A machine-learned model estimated all of the following values to approximate the stated functional; they are not calculations or measurements. Some random noise has been added.

For the complex binding energy for neutral defects (positive means attraction) of a defect pair of interstitial Cl and interstitial Al (Cl_i–Al_i) in rutile GeO2, surrogate hybrid DFT (HSE06) yields 2.1 eV.
Next is the Gd₅Si₃ (relaxed from COD 1533596)/Si(111) interface with an interstitial Mo atom (remark: an idealized interface), where surrogate DFT (r2SCAN) puts the interface segregation energy (referenced to the dopant inside the semiconductor, negative if the best interface site attracts it) at -2.2 eV.
The segregation energy for the Mg_Si substitutional defect at the plane of contact between Y₃Si₅ (AlB2 type with ordered vacancies) and SiGe(110) (remark: an idealized interface), according to surrogate DFT (r2SCAN), is about -1.6 eV.
Applied to the interface between V(110) and K-ended KMgF₃(001) (cubic perovskite structure) containing a sheet density of 5.3e14 F atoms per cm² (remark: not checked against measurements), surrogate DFT (r2SCAN) gives the relaxed adhesion energy (work per area to split the interface, minimized over which surface keeps the impurity) as 0.3 J/m^2.
With surrogate hybrid DFT (HSE06), the complex binding energy (neutral pair from neutral constituents, energy cost of separating the pair) for a Fe$_\text{i}$-B$_\text{i}$ pair in zincblende SiGe (ordered alloy structure) is 2.3 eV.
With exchange and correlation described by surrogate DFT (r2SCAN), the bulk-to-interface segregation energy for Ti₃Au (relaxed from COD 1510314) on Ge(110) with the Al interstitial at the interface (remark: an idealized interface) is -2.69 eV.
The value we adopt for the surrogate hybrid DFT (HSE06) pair binding energy for neutral pair from neutral constituents (> 0 is attractive) of the Pt–Fe complex (Pt$_{Ge}$–Fe$_{i}$) in zinc-blende Si$_{0.5}$Ge$_{0.5}$ (atomically ordered alloy) is 1.6 eV.
